an ML model of a dielectric-dependent hybrid+SOC predicts that a lanthanum aluminate/lanthanum scandate heterostructure on a (001) K0.5Ag0.5TaO3 substrate (remark: this method failed a lab check) has a conduction band offset (LaScO3 relative to LaAlO3) of 0.84 eV.

ML-r2SCAN+rVV10 gives amorphous Ta43B31Zr26 oxide (remark: a learned potential made the glass) a density of 5.75 g/cm³.

ML-r2SCAN+rVV10 with HSE06 band edges gives the Rb2PtS2(001)/BaMg2As2(0001) interface a valence band offset (Rb2PtS2 relative to BaMg2As2) of -0.06 eV.

an ML model of a dielectric-dependent hybrid+SOC predicts that a Sr0.5Pb0.5Zr0.25Hf0.75O3/LaSc0.5Ga0.5O3 heterostructure on a (001) PrScO3 substrate (remark: this method failed a lab check) has a conduction band offset (LaGa0.5Sc0.5O3 relative to Sr0.5Pb0.5Zr0.25Hf0.75O3) of 1.53 eV.